Machine-learning estimates

ML-BEEF-vdW, on RPBE's structures gives hexagonal CoEuOS(0001) surface [P63mc] an E_ads(N) from BEEF-vdW of 1.17 eV.
ML-RPBE gives cubic WV63N64(111) surface [Fm-3m] an E_ad of H using RPBE of -0.62 eV.
ML-RPBE gives tetragonal ScSe2(001) surface [P4/nmm] an E_ad of H using RPBE of 0.68 eV.
ML-RPBE predicts that orthorhombic GaRh2As(101) surface [Pmn21] has an E_ad of N using RPBE of 1.13 eV.